# Values estimated by a neural network for real and hypothetical materials (not first-principles results)

| Crystal | Space group | System | Method | Remark | Valence band maximum below the vacuum level [eV] |
|---|---|---|---|---|---|
| Ag2HgO2 (silver mercury oxide) | P4_32_12, no. 96 | (100) surface | ML-DFT (r2SCAN) | - | 5.45 |
| Ca4TiN4 (calcium titanium nitride) | I-4, no. 82 | (110) surface | ML-DFT (r2SCAN) | - | 2.36 |
| Li3MgSbO5 | P-1 | (11-1) surface | ML-DFT (r2SCAN) | - | 5.88 |
| Sn3B10Se | Cm, no. 8 | (010) surface | ML-DFT (r2SCAN) | - | 4.90 |
| AgInSn2P4 (silver indium tin phosphide) | I-4, no. 82 | (102) surface | ML-r2SCAN+rVV10 | - | 5.30 |
| Si2BP | Cc | (010) surface | ML-r2SCAN+rVV10 | - | 5.16 |
| MgO | P63mc | (0001) surface | ML-DFT (r2SCAN) | - | 5.40 |
| CsGaTe2 (cesium gallium telluride) | P6_3mc, no. 186 | (10-10) surface | ML-DFT (r2SCAN) | - | 3.95 |
| Pb2Y2O5 (lead yttrium oxide) | Cmce, no. 64 | (110) surface | ML-DFT (r2SCAN) | - | 5.01 |
| ThMg3Be4MoN8 | P2/c | (21-1) surface | ML-DFT (r2SCAN) | - | 3.94 |
| Ni3PdO8 (nickel palladium oxide) | R-3m, no. 166 | (01-15) surface | ML-r2SCAN+rVV10 | - | 6.49 |
| K2TeC2 | Cmc2_1, no. 36 | (010) surface | ML-r2SCAN+rVV10 | - | 3.36 |
| Sb3N5 | Imm2, no. 44 | (100) surface | ML-DFT (r2SCAN) | - | 5.33 |
| rubidium manganese trichloride | P6_3/mmc, no. 194 | (10-10) surface | ML-r2SCAN+rVV10 | - | 5.46 |
| Ba2InUS6 (barium indium uranium sulfide) | P2_1/c, no. 14 | (41-1) surface | ML-r2SCAN+rVV10 | - | 5.35 |
| Hf3SnO8 (hafnium tin oxide) | C2, no. 5 | (010) surface | ML-DFT (r2SCAN) | - | 7.32 |
| Ba3AlN3 (barium aluminum nitride) | Cmce, no. 64 | (100) surface | ML-r2SCAN+rVV10 | - | 1.53 |
| RaV3O8 | P21/m | (10-1) surface | ML-DFT (r2SCAN) | - | 5.67 |
| BUO4 | I4_1/amd, no. 141 | (112) surface | ML-DFT (r2SCAN) | - | 5.28 |
| strontium carbonate | R3m, no. 160 | (11-20) surface | ML-DFT (r2SCAN) | - | 5.69 |
| KAl2O2(PO4) | C2/c, no. 15 | (010) surface | ML-DFT (r2SCAN) | - | 6.38 |
| Li3AsSe4 | Pbca | (010) surface | ML-DFT (r2SCAN) | - | 5.84 |
| SmHoB2N4 | R32, no. 155 | (01-12) surface | ML-DFT (r2SCAN) | 4f levels left out | 3.46 |
| Be3AlPTe3 | Pmc21 | (110) surface | ML-DFT (r2SCAN) | - | 5.53 |